Estimated by a model fitted to DFT

Compound & Method & Remark & Work of separation [J/m²] \\
\hline
P63/mmc Hf(10-11) on P63/mmc Sr(0001) & ML-r2SCAN+rVV10 & - & 1.7 \\
Imm2 Cu2SnTe3(101) on P63/mmc Na3P(0001) & ML-r2SCAN+rVV10 & this method failed a lab check: work of separation & 0.7 \\
Hf(0001) on top of CrB-type YSi(111) & ML-r2SCAN+rVV10 & this method has passed no lab check, and failed one on pairs that react & 2.8 \\
Fm$\bar{3}$m Cu(111) with an I4$_1$md NbP(001) overlayer & ML-r2SCAN+rVV10 & - & 3.9 \\